# Predictions of a model fitted to DFT for real and hypothetical materials

[ML-r2SCAN+rVV10] Ir (110)–GaSe monolayer interface: unrelaxed work of separation W_sep = 1.27 J m⁻²